# Learned estimates of DFT results for real and hypothetical materials

## Ca2BiV3O11 (P-1)
ML-r2SCAN results
total integrated IR intensity: 17295 km/mol

## silver gallium indium selenide Ag2GaInSe4 (I-4)
ML-r2SCAN results
total integrated IR intensity: 1272 km/mol

## BeGeSbP (I212121)
ML-r2SCAN results
total integrated IR intensity: 604 km/mol

## francium rubidium iron chloride Fr3RbFeCl6 (C2/c)
ML-r²SCAN+U+rVV10 and HSE06 results
total integrated IR intensity: 1051 km/mol